Values estimated by a neural network for possibly hypothetical materials (not first-principles results)

Crystal, Symmetry, Theory, Energy of formation [eV per atom]
Ga2Zr5N3, R-3m, ML-r2SCAN, -1.41